crystal & symmetry & case & functional & remark & result \\
\hline
CsNaHgSe$_2$ & Cmme, orthorhombic & missing sodium atom, at the defect's most favorable μ limit & ML-r2SCAN+rVV10 with HSE06 band edges & further charges may be stable & ΔH$_f$ (E$_F$ = E$_{VBM}$ + E$_g$/2) 0.5 eV \\
Ba$_4$Cr$_8$Fe$_3$CoO$_{32}$ & Fdd2, orthorhombic & - & ML-r2SCAN+U & - & bulk modulus K 62 GPa \\
Si$_{0.625}$Ge$_{0.25}$Sn$_{0.125}$/Sn heterostructure (substrate: Si$_{0.25}$Ge$_{0.75}$(001)) & - & - & ML-HSE06 + SOC & this method failed a lab check & barrier height for holes going from the first layer to the second layer -0.4 eV \\
In3GaMoF9 & P-3 & - & ML-r2SCAN+U & - & bulk modulus K 23 GPa \\
LaOsAg$_5$ & P4/mmm, tetragonal & - & ML-DFT-r2SCAN & - & bulk resistivity at room temperature 22 micro-ohm cm \\
KBaAsS$_4$ & Cc, monoclinic & - & ML-DFT-HSE06 & - & clamped-ion dielectric permittivity ε(∞) 4.0 \\
Ba$_6$CrSb$_3$Rh$_2$O$_{18}$ & P2$_1$/c, monoclinic & - & ML-r2SCAN+U & without LO-TO splitting & highest-frequency Γ mode without LO–TO splitting 743 cm^-1 \\
SrSnO$_3$/Ba$_{0.5}$Pb$_{0.5}$HfO$_3$ heterostructure (substrate: CaSnO$_3$(001)) & - & - & an ML model of a dielectric-dependent hybrid + SOC & this method failed a lab check & barrier height for holes going from the first layer to the second layer -1.3 eV \\
In0.3125Ga0.6875As0.125Sb0.875/In0.8125Ga0.1875As0.25P0.75 on In0.9375Ga0.0625P(001) & - & - & ML-HSE06 + SOC & this method failed a lab check & barrier height for electrons going from the first layer to the second layer -0.4 eV \\
Li$_2$BeI$_4$ & Pnma, orthorhombic & - & ML-r2SCAN+rVV10 & - & conduction-band effective mass 0.8 m_e \\
Sc$_6$Mn$_3$In$_6$CoPd$_7$ & Amm2, orthorhombic & - & ML-DFT-r2SCAN & - & ΔE$_f$ -0.6 eV atom⁻¹ \\
a-Se-As-Ga-Ge (21 at.% As, 8 at.% Ga and 6 at.% Ge, balance Se) & - & - & an ML model of a learned potential & - & density (d) 4.3 g cm⁻³ \\